These calculated values have been blurred a little, so none is exact.

Note on a substitutional gallium impurity at the hafnium site neighboring a substitutional lanthanum impurity at the hafnium site in ordered Hf<sub>0.5</sub>Zr<sub>0.5</sub>O<sub>2</sub> (Pc, long-range-ordered alloy) (remark: the host may rearrange around Ga_Hf–La_Hf(0)): metastable (0/-1) CTL below the CBM with approximate HSE06 is about 4.12 eV.
In the case of a substitutional tellurium impurity at the arsenic site neighboring the arsenic vacancy in zincblende gallium arsenide (remark: the host may rearrange around Te_As–v_As(0); Te_As–v_As can rearrange into a lower defect; v_As can rearrange into a lower defect), the binding energy of the complex (neutral pair from neutral constituents, energy released on pairing) from approximate HSE06 is about 0.98 eV.
For the change in the band discontinuities ΔE<sub>v</sub> and ΔE<sub>c</sub> (InAs minus GaSb) for the InAs/GaSb(001) heterojunction with an interfacial Sc_Ga defect (impurity sheet density 1.33×10¹⁴ cm⁻²), the approximate HSE06 value is -0.04 eV.
For the lowest site segregation energy ΔE<sub>seg</sub> of La-doped Pt at 900 K, approximate r2SCAN yields -2.7 eV.
Using approximate r2SCAN, we find that the E<sub>mig</sub> along [0 0 1] for Cl migration by the interstitial mechanism in GeO2 (P42/mnm, rutile, charge -1) (remark: In r2SCAN a form with the displaced host atom further from the guest, or the host further rearranged, lies up to 0.3 eV below the lowest compact form) is 0.1 eV.
The value we adopt for the approximate HSE06 (0/-1) CTL below the CBM of P on Si's site next to interstitial C in diamond cubic Si (Fd-3m) is 0.26 eV.
